According to ML-DFT (r2SCAN), Sc2NiPdMg4 [Amm2] has a bare plasma frequency ω_pl of 3.81 eV.